Crystal  Symmetry  Functional  Remark  Maximum zone-center phonon frequency (no LO-TO splitting) [cm⁻¹]
triclinic In₃AsS₆  P1  ML-r²SCAN+rVV10  without LO-TO splitting  376
trigonal SrCdS₂O₈  P3̄  ML-DFT (r2SCAN)  without LO-TO splitting  1210
rhombohedral bismuth zirconium tungsten oxide BiZr₇W₁₆O₆₄  R3  ML-DFT (r2SCAN)  without LO-TO splitting  1070
K3Co2PaO6  P1  ML-r²SCAN+U  without LO-TO splitting  684
monoclinic Lu₃SbO₃  C2/m  ML-DFT (r2SCAN)  without LO-TO splitting  581
rhombohedral vanadium palladium oxide VPd₄O₈  R3̄m  ML-DFT (r2SCAN)  without LO-TO splitting  635
monoclinic ordered Sc₂S₂.₅Se₀.₅  C2/m  ML-r²SCAN+rVV10  without LO-TO splitting  360
K3NbF8  P63mc  ML-DFT (r2SCAN)  without LO-TO splitting  642
CaGa2Si2O8  P-1  ML-DFT (r2SCAN)  without LO-TO splitting  1083
monoclinic Hg₇Ag₄Ga₄MgSe₁₆  Cm  ML-r²SCAN+rVV10  without LO-TO splitting  292
tetragonal Mn₂Sc₃Ge₃N₉  I4₁/amd  ML-DFT (r2SCAN)  without LO-TO splitting  824
monoclinic yttrium gallium nitride Y₃GaN₄  Cm  ML-DFT (r2SCAN)  without LO-TO splitting  638